Estimates, from a fitted model

# ML-estimated Debye temperature Θ_D [kelvin]; ML-estimated thermal conductivity k [W/(m K)]
Nb₅Mg₂Ga = 332 13.0
CaCu2SnS2Se2 = 234 1.20
KFeAs = 242 4.98
CsCl-type YPd = 250 49.7
ZrPd2 = 239 17.7
RhP (rhodium monophosphide) = 415 15.4
HoRu₂C₂ (I4/mmm) = 382 22.9
Rb₂Dy₄Ag₈Te₁₀Se = 158 0.415
RbCuSnTe₃ = 151 0.62
YbSn₄Ir (I4/mcm) = 223 9.4
V₂Al₁₈.₁₈Co₂.₀₂ = 498 12.8
HfNiSb (F4̄3m) = 289 12.4
NaAl = 331 12.5
TbW2Si2C = 367 14.9
Ag₂Pd (Pbcn) = 255 239
Ir₀.₆₈₂₅Cr₀.₂₂₇₅Se₂ = 274 3.33
Fe2As3Se9 = 188 2.27
Zr₀.₉₆Dy₀.₀₄ (Im3̄m) = 241 14.0
ErCu₈.₆₄Ga₃.₃₆ = 336 36.1
YB₂Si₂ = 582 46.5
LaS₀.₈Te₀.₂ = 252 23.4
CeAgNi₄ = 323 13.0
Mn₀.₃₉₉Fe₂.₂₆₁Rh₅B₂ = 365 12.1
Ge0.8Ti0.2O2 = 682 6.6